ML-r²SCAN+rVV10 predicts that cubic K2SiF6(111)/InSe(0001) (P-6m2) (remark: this method failed a lab check) has a work of separation of 0.19 J/m^2.